Surrogate-model predictions

- quartz-type GeO2, Ca on the Ge sublattice paired with an extra N atom between lattice sites at nearest-neighbour distance: ML-HSE06 association energy for Ca_Ge(-2) + N_i(0) → Ca_Ge–N_i(-2) 0.64 eV
- crystalline InGaZnO4, with Ga and Zn ordered in rows, substitutional Lu on the In sublattice beside B at an In site: ML-estimated HSE06 binding energy (positive if they attract) (Fermi level at the valence band's top) 0.31 eV
- In0.5Ga0.5As, with In and Ga in alternate (001) planes (the real alloy is mostly random), C_i defect and an extra Co atom between lattice sites side by side: ML-estimated HSE06 binding energy evaluated at mid-gap 0.59 eV
- theta-Al2O3, extra, interstitial Fe atom beside substitutional Ge on the Al sublattice: ML-estimated HSE06 fixed-charge binding energy (q = +1) 0.31 eV
- wurtzite GaN, nearest-neighbor pair of an extra, interstitial nickel atom and an aluminum atom occupying a gallium site: ML-HSE06 defect-pair binding energy for Al_Ga(0) + Ni_i(+2) → Al_Ga–Ni_i(+2) -0.02 eV
- B4 ZnO, complex of substitutional S on the O sublattice and Si substituting for O: surrogate HSE06 neutral complex dissociation energy 0.32 eV
- wurtzite AlN (P63mc), Be_i interstitial beside a Li atom occupying an Al site: estimated HSE06 binding energy (attraction positive) for Li_Al(-2) + Be_i(+2) → Li_Al–Be_i(0) 3.87 eV
- cubic In2O3, substitutional Lu on the In site immediately neighbouring an interstitial F atom: surrogate HSE06 binding energy (positive if they attract) (Lu_In(0) + F_i(+1) → Lu_In–F_i(+1)) 0.37 eV